This document contains no calculations or measurements, only machine-learned estimates of what each named method would give. Some random noise has been added.

The value we adopt for the estimated r2SCAN interface segregation energy (referenced to the dopant inside the semiconductor, negative if the best interface site attracts it) of the F interstitial at the Si(110) face beneath a layer of AuZn (remark: an idealized interface) is -1.5 eV.
The binding energy (cost of moving the two defects far apart, all species neutral) obtained with estimated HSE06 for a complex of Sb occupying one Ge site and Ru occupying one Si site at nearest-neighbour separation in SiGe is 1.6 eV.
In estimated HSE06, the binding energy associated with In at a site normally held by W paired with the Se monovacancy at nearest-neighbour distance in bulk 2H-WSe2 (remark: all defects neutral) is about 1.4 eV.
Result for the Zr_i defect and a single Pt interstitial on neighbouring sites in Ge (Fd-3m), estimated HSE06 level, pair stabilization energy (energy saved by combining two neutral defects into a neutral complex): about 1.3 eV.
Turning to Sc occupying one Mo site as a nearest neighbour of an added Cr atom on top of the layer in monolayer MoS2, the estimated HSE06 defect-pair binding energy (all species neutral, positive for attraction) amounts to about 2.1 eV.
Next is a defect pair in 3C-SiC with a single Re atom replacing Si next to the C_i defect, where estimated HSE06 puts the binding energy (drop in energy from two distant neutral defects to one neutral pair) at 2.12 eV.
With estimated HSE06, the defect-defect binding energy for the nearest-neighbour configuration of Se substituting for P and Y at a site normally held by In in InP (F-43m) (remark: all defects neutral) is 0.79 eV.
Estimated HSE06 puts the binding energy of the added interstitial for a single Na interstitial added to a single N4V defect in silicon (remark: all defects neutral) at 3.83 eV.
For a dopant-vacancy complex of composition GaNV in Si (Fd-3m), the cluster binding energy (isolated neutral vacancy and dopants minus the neutral cluster) at the estimated HSE06 level of theory is 4.2 eV.
The segregation energy (energy change on moving the dopant from inside the semiconductor to its most stable interface site) for the TiSi2 (C54)/Ge(110) heterointerface hosting the Li_i defect (remark: an idealized interface), according to estimated r2SCAN, is -0.86 eV.
In the case of the 1NN complex of one Ag atom in an interstitial position with H at a site normally held by O in SrTiO3, the defect binding energy (pair and separate parts all uncharged, positive means bound) from estimated HSE06 is 2.3 eV.
The estimated r2SCAN+rVV10 result for the separation energy per unit area (after relaxation, impurity kept on the side that minimizes the energy) of Pt(111) bonded to Ta3N5(110) (pseudobrookite structure) with S at an areal density of 8.9 nm^-2 in between (remark: this method failed its lab check) is about 0.56 J/m2.
The estimated r2SCAN result for the best-site segregation energy of an interstitial Cl atom sitting between the BaSi (relaxed from COD 2311051) film and the Ge(111) surface (remark: an idealized interface) is -5.1 eV.
For Ga occupying one Ge site and Zn at a site normally held by Ge side by side in germanium, we find the estimated HSE06 pair stabilization energy (energy saved by combining two neutral defects into a neutral complex) to be 0.2 eV.
For substitutional Te as a nearest neighbour of S at an interstitial site in Ge, the association energy (energy released on pairing, with all species neutral) expected from estimated HSE06 is about 1.15 eV.
According to estimated r2SCAN, the bulk-to-interface segregation energy for one Ga atom in place of a host Si atom at the interface of Ru on Si(111) (remark: an idealized interface) equals -0.59 eV.
